- hexagonal tricopper diborate (P-62m), (11-21)-oriented surface: ML-r2SCAN+U position of filled surface states above the valence band edge 0.393 eV
- monoclinic Al2ZnTe2S2 (C2), (010)-oriented surface: ML-r2SCAN meta-GGA position of filled surface states above the valence band edge 0.322 eV
- triclinic ScAg(SeO4)2 (P-1), (001)-oriented surface: ML-r2SCAN meta-GGA position of filled surface states above the valence band edge 0.246 eV
- LaSiP2F (Cm), (111) surface: ML-r2SCAN meta-GGA position of filled surface states above the valence band edge 0.172 eV
- trigonal Rb2NbCl6 (P-3m1), (01-11)-oriented surface: ML-r2SCAN meta-GGA position of filled surface states above the valence band edge 0.191 eV
- KBaVF5 (C2/c), (100) surface: ML-r2SCAN+U position of filled surface states above the valence band edge 0.200 eV
- tetragonal hafnium germanate (I41/a), (101)-oriented surface: ML-r2SCAN meta-GGA position of filled surface states above the valence band edge 0.70 eV
- tetragonal Li2NiSnO4 (I-4m2), (118)-oriented surface: ML-r2SCAN meta-GGA position of filled surface states above the valence band edge 0.277 eV
- CaSn(AsO4)2 (C2/m), (11-2) surface: ML-r2SCAN meta-GGA position of filled surface states above the valence band edge 0.351 eV
- orthorhombic Rb2HfZrCu2F14 (Cmcm), (110)-oriented surface: ML-r2SCAN meta-GGA position of filled surface states above the valence band edge 0.268 eV
- cubic MgCa3O4 (P-43m), (110)-oriented surface: ML-r2SCAN meta-GGA position of filled surface states above the valence band edge 0.260 eV
- monoclinic AcTaO4 (P2/c), (001)-oriented surface: ML-r2SCAN meta-GGA position of filled surface states above the valence band edge 0.341 eV
- cubic ordered CdTe0.75S0.25 (P-43m), (210)-oriented surface: ML-r2SCAN+rVV10 position of filled surface states above the valence band edge 0.63 eV
- TlZnBr3 (Pnma), (101) surface: ML-r2SCAN+rVV10 position of filled surface states above the valence band edge 0.164 eV
- monoclinic Ba2Cd(InO3)2 (C2/m), (20-1)-oriented surface: ML-r2SCAN meta-GGA position of filled surface states above the valence band edge 0.256 eV
- orthorhombic rubidium cadmium tribromide (Pnma), (102)-oriented surface: ML-r2SCAN+rVV10 position of filled surface states above the valence band edge 0.293 eV